Output of a DFT surrogate for known or invented materials:

Within ML-r2SCAN, BaCs2LaPt in P4/mmm is found to have a resistivity times mean free path along worst axis of 52 ×10⁻¹⁶ Ω m².
Within ML-r2SCAN, ScZn in Cmcm is found to have a resistivity times mean free path along worst axis of 21.9 ×10⁻¹⁶ Ω m².